A fitted model's guesses for materials that may not exist

| Crystal | Symmetry | Functional | Optical constant n at 589 nm |
|---|---|---|---|
| Ag₂GaInSe₄ | No. 14 | an ML model of an independent-particle absorption spectrum (r²SCAN+rVV10, shifted to HSE06's gap) | 2.99 |
| NbO₆YbZn₂ | No. 14 | ML-r²SCAN shifted to the HSE06 gap | 2.02 |
| AsCa₅O₃₃S₉Sn | No. 146 | ML-r²SCAN shifted to the HSE06 gap | 1.65 |
| MgCrO₄·5H₂O | No. 2 | ML-r²SCAN+rVV10 shifted to the HSE06 gap | 1.73 |
| Ba2LaNbN4 | Pmn21 | ML-r²SCAN shifted to the HSE06 gap | 2.58 |
| Al₂As₄Ca₃ | No. 14 | ML-r²SCAN shifted to the HSE06 gap | 3.36 |
| BeP₂S₆ | No. 146 | ML-r²SCAN+rVV10 shifted to the HSE06 gap | 2.61 |
| BaCrO₃ | No. 20 | ML-r²SCAN+U shifted to the HSE06 gap | 2.68 |
| Cl₂FeH₂₄Hf₁₅N₂₄O₈ | No. 146 | ML-r²SCAN+rVV10 shifted to the HSE06 gap | 2.16 |
| Na₂PbSe₆SnU | No. 2 | ML-r²SCAN+rVV10 shifted to the HSE06 gap | 3.27 |
| BaCaCuF₆ | No. 163 | ML-r²SCAN+U shifted to the HSE06 gap | 1.43 |
| Ba₃HfO₉Zr₂ | No. 6 | ML-r²SCAN shifted to the HSE06 gap | 2.07 |
| F₆FeLi₂Pb | No. 146 | ML-r²SCAN+U shifted to the HSE06 gap | 1.67 |
| Cl₉RbRe₃ | No. 162 | ML-r²SCAN+U shifted to the HSE06 gap | 2.21 |
| CrO₆SnV₂ | No. 139 | ML-r²SCAN+U shifted to the HSE06 gap | 2.54 |
| Ag₂Br₃Cs | No. 60 | ML-r²SCAN+rVV10 shifted to the HSE06 gap | 1.98 |
| AlF₆RbV | No. 74 | ML-r²SCAN+U shifted to the HSE06 gap | 1.44 |
| BiLa₃Rb₃SbTe₁₀ | No. 2 | ML-r²SCAN+rVV10 shifted to the HSE06 gap | 3.18 |
| AlLaO₆Te | No. 163 | ML-r²SCAN shifted to the HSE06 gap | 1.85 |
| Ga₂H₂₄C₉S₁₀ | No. 11 | ML-r²SCAN+rVV10 shifted to the HSE06 gap | 1.91 |
| EuI₆Pb₂ | No. 12 | ML-r²SCAN+rVV10 shifted to the HSE06 gap | 2.25 |
| NbO₈S₂Tl | No. 148 | ML-r²SCAN+U shifted to the HSE06 gap | 1.91 |
| Br₆HoLiNa₂ | No. 146 | ML-r²SCAN+rVV10 shifted to the HSE06 gap | 1.82 |
| CdCeCl₁₀LiTl | No. 82 | ML-r²SCAN+rVV10 shifted to the HSE06 gap | 2.08 |